Neural-network predictions for real and hypothetical materials (not first-principles results)

crystal & theory & unrelaxed work of adhesion [J m-2] \\
\hline
single-layer PtSe2/Sn (101) interface & ML-r2SCAN+rVV10 & 0.48 \\
single-layer ZrNCl/Bi (0001) interface & ML-r2SCAN+rVV10 & 0.21 \\
single-layer PbI2/TiS2 interface & ML-r2SCAN+rVV10 & 0.20 \\
monolayer SnS2 on Ti2CCl2 & ML-r2SCAN+rVV10 & 0.23 \\
single-layer ZrSe2/RuAl (110) interface & ML-r2SCAN+rVV10 & 1.48 \\
single-layer PtSe2/VN (100) interface & ML-r2SCAN+rVV10 & 0.81 \\
single-layer PtS2/Nb (110) interface & ML-r2SCAN+rVV10 & 5.05 \\
single-layer antimonene/Bi (0001) interface & ML-r2SCAN+rVV10 & 0.31 \\
single-layer SnS/Ir (100) interface & ML-r2SCAN+rVV10 & 2.86 \\
monolayer Bi2Se3 on TaN(100) & ML-r2SCAN+rVV10 & 2.72 \\
single-layer HfSe2/Re (0001) interface & ML-r2SCAN+rVV10 & 1.24 \\
single-layer phosphorene/Zn (0001) interface & ML-r2SCAN+rVV10 & 0.55 \\
monolayer arsenene on Pb(110) & ML-r2SCAN+rVV10 & 0.42 \\
single-layer HfSe2/VS2 interface & ML-r2SCAN+rVV10 & 0.27 \\
monolayer PtS2 on Ti3C2Cl2 & ML-r2SCAN+rVV10 & 0.23 \\
single-layer Bi2Se3/PtTe interface & ML-r2SCAN+rVV10 & 0.31 \\
single-layer SnS/In (001) interface & ML-r2SCAN+rVV10 & 0.47 \\
single-layer WSi2N4/TaN (110) interface & ML-r2SCAN+rVV10 & 1.11 \\
single-layer phosphorene/Al (110) interface & ML-r2SCAN+rVV10 & 0.93 \\
single-layer SnO/Pd (100) interface & ML-r2SCAN+rVV10 & 2.52 \\
monolayer ZrS2 on CoSi2(110) & ML-r2SCAN+rVV10 & 0.78 \\
single-layer MoS2/Zn (10-10) interface & ML-r2SCAN+rVV10 & 0.43 \\
single-layer BiOI/NiSi2 (111) interface & ML-r2SCAN+rVV10 & 0.28 \\
monolayer ZrSe2 on W(111) & ML-r2SCAN+rVV10 & 1.98 \\